Formula; Space group; Functional; Remark; Highest zone-center phonon frequency [cm⁻¹]
C7H7N3; Pca21; ML-r²SCAN+rVV10; without LO-TO splitting; 3219
NaCaBiMoO6; Pna21; ML-r²SCAN; without LO-TO splitting; 932